ML estimates for real and hypothetical materials (not calculations)

With ML-r2SCAN+rVV10, we obtain for orthorhombic Ca5Po4Te (Immm, No. 71) a maximum phonon frequency of 216 cm⁻¹.

With ML-r2SCAN, we obtain for orthorhombic CrIrPtTa (Pmmm, No. 47) a cell volume per atom of 14.8 Å^3/atom.